The numbers that follow are not calculations or measurements: all are machine-learned estimates of what the specified method would give. Some random noise has been added.

The entry for a substitutional Te atom at the boundary between Si(110) and a film of Ti (hcp) (remark: an idealized interface) records the surrogate r2SCAN interface segregation energy (referenced to the dopant inside the semiconductor, negative if the best interface site attracts it) as -2.2 eV.
The surrogate r2SCAN+rVV10 prediction for the relaxed work of separation (impurity left on the energetically preferred surface) of an overlayer of Tl(0001) on rock salt-type TiC(001) with N at an areal density of 6.0 nm^-2 at the buried interface (remark: this method has passed no lab check, and failed one on pairs that react) is about 1.1 J/m2.
What does surrogate r2SCAN+rVV10 give for the work of separation (relaxed separated slabs minus the joined interface, per unit area, with the impurity on its preferred side) of molybdenum disilicide-type WSi2(101) covered first with 9.9e14 atoms/cm² of H and then with Ga(010) (remark: this method has passed no lab check, and failed one on pairs that react)? 1.3 J/m².
For the Zr-on-Zn substitution and substitutional Re on the Zn site in adjacent positions in the zinc-blende ZnS lattice (remark: all defects neutral), the surrogate HSE06 defect-pair binding energy is 1.9 eV.
The surrogate r2SCAN number for the dopant segregation energy (best interface site relative to the semiconductor interior, negative if the interface is preferred) of N substituting for Si at the Si(001) face beneath a layer of ScRh (relaxed from COD 2310892) (remark: an idealized interface) is -3.0 eV.
Next is an extra Ru atom between lattice sites attached to a vacant site bordered by two As in substitutional positions in silicon (remark: all defects neutral), where surrogate HSE06 puts the interstitial trapping energy at about 2.9 eV.
With exchange and correlation described by surrogate HSE06, the defect-pair binding energy (all species neutral, positive for attraction) for a single Sb atom replacing O adjacent to the Bi_O substitutional defect in ZnO is 1.4 eV.
Within the surrogate r2SCAN approximation, the relaxed film-substrate work of separation for Re(0001) bonded to zircon-type YVO4(100) with 4.5 O atoms per square nanometre in between (remark: not checked against measurements) takes the value about 0.9 J/m2.
Question: For interstitial vanadium immediately neighbouring a single Pt atom replacing Si in SiGe, ordered as zinc blende (the real alloy is random), what is the binding energy (energy released when two neutral defects form a neutral pair) in surrogate HSE06? Answer: about 1.63 eV.
The surrogate HSE06 interstitial trapping energy for one Hf atom in an interstitial position bound to a monovacancy with two Be substituted in its first shell in Ge (Fd-3m) (remark: all defects neutral) is 3.1 eV.
The relaxed work of separation (impurity left on the energetically preferred surface) for the Ag(001)/Pd2Si(11-21) (Fe2P structure) stack with Si at 1.20 monolayer coverage between the layers (remark: this method has passed no lab check, and failed one on pairs that react), according to surrogate r2SCAN+rVV10, is 2.0 J/m².
The surrogate HSE06 data give the binding energy (drop in energy from two distant neutral defects to one neutral pair) for an extra Au atom between lattice sites paired with substitutional Ru on the Si site at nearest-neighbour distance in silicon as 2.0 eV.
With exchange and correlation described by surrogate r2SCAN+rVV10, the work of separation after relaxation for Ag(111)/Ti-ended Ti2SC(0001) (211 MAX structure) with N impurities at 9.7e14 cm⁻² between film and substrate (remark: this method has passed no lab check, and failed one on pairs that react) is about 1.3 J/m2.
